# Properties predicted by machine learning for known or invented materials (not calculations)

Within ML-PBEsol, Nb1 O6 Ti1 Y1 [I4, tetragonal] is found to have an E of 161 GPa.
ordered MgTe₀.₅S₀.₅ [R3̄, rhombohedral] was studied in ML-r2SCAN, where its E equals 41.2 GPa.